# Output of a DFT surrogate for materials that may not exist

## Bi(0001) coating on MgF2(100)
ML-r2SCAN+rVV10 with HSE06 band edges results
E_c − E_F at the interface: 2.29 eV

## 4H-SiC(000-1) with a PtGe2 overlayer
ML-r2SCAN with HSE06 band edges results
remark: this method failed a lab check
E_c − E_F at the interface: 1.33 eV

## As2Te2S (R-3m), (0001) facet
ML-r2SCAN+rVV10 results
ionisation energy: 5.04 eV

## In5S5Cl (Pmn2_1), temp. 300 K
ML-r2SCAN meta-GGA results
isotope-pure lattice thermal conductivity (LTC): 0.65 W/m·K

## Rh2Cu3Sn (R3m)
ML-r2SCAN meta-GGA results
E_form: -0.14 eV/atom

## stack with a mixed oxide of germanium (50%) and tin (50%) between amorphous SiO2 and amorphous HfO2
ML-r2SCAN meta-GGA results
remark: a learned potential made the glass; this method failed a lab check; the HfO2 is largely crystalline
gate threshold voltage shift: -0.062 V

## GeTi3O8 (P1), Pt on Ti's site
an ML model of the study of a defect (r2SCAN, against HSE06's band edges) results
remark: further charges may be stable
defect formation energy (DFE) with E_F at the center of the band gap, under defect-favoring growth conditions: 0.59 eV

## Pt3Cu/HfO2 interface
ML-r2SCAN meta-GGA results
remark: a learned potential made the glass
unrelaxed work of separation: 1.67 J m⁻²

## Ge(110) with a TaB2 overlayer
ML-r2SCAN with HSE06 band edges results
remark: this method failed a lab check
E_c − E_F at the interface: 0.47 eV

## LiZn6IO4F12 (Pmmm), neutral F vacancy, F-rich regime
ML-r2SCAN meta-GGA results
E_f: 2.79 eV

## SrSn3 (R-3m), neutral Sr vacancy, Sr-rich regime
ML-r2SCAN meta-GGA results
E_f: 2.44 eV

## CaDyScSe4 (Pnma), temp. 300 K
ML-r2SCAN meta-GGA results
isotope-pure lattice thermal conductivity (LTC): 2.33 W/m·K

## Ga2AsP(110) with a LaSe overlayer
ML-r2SCAN meta-GGA results
interfacial energy per unit area (γ_int): 0.50 J m⁻²

## Rb2Pb3ThF12 (P-6)
ML-HSE06 hybrid DFT results
predicted band gap: 6.15 eV

## LiAlO2 (lithium aluminum oxide) (R-3m), (01-12) facet
ML-RPBE results
DFT (RPBE) adsorption energy for H*: 1.72 eV

## KLaMnS3 (P2_1/m)
ML-r2SCAN meta-GGA results
m_h*: 7.8 m₀